Estimated by a model fitted to DFT

At the estimated hybrid DFT (HSE06) level, the Ca_Ti–Cd_Sr complex in antiferrodistortive STO shows a binding energy E_b for neutral pair from neutral constituents (energy cost of separating the pair) of 0.4 eV.

At the estimated hybrid DFT (HSE06) level, the Mo_La–O_La complex in hexagonal lanthana in P-3m1 shows a binding energy E_b for neutral pair from neutral constituents (energy cost of separating the pair) of 2.51 eV.

At the ML-hybrid DFT (HSE06) level, Be on Mg's site next to La on Mg's site in MgO in Fm-3m shows a binding energy E_b for neutral pair from neutral constituents (energy cost of separating the pair) of 1.11 eV.

At the ML-estimated hybrid DFT (HSE06) level, the P_Ga–Na_i complex in CuAu-type In0.5Ga0.5As (ordered alloy) shows a binding energy E_b for P_Ga^{2+} + Na_i^{+} -> (P_Ga–Na_i)^{3+} (energy cost of separating the pair) of -0.66 eV.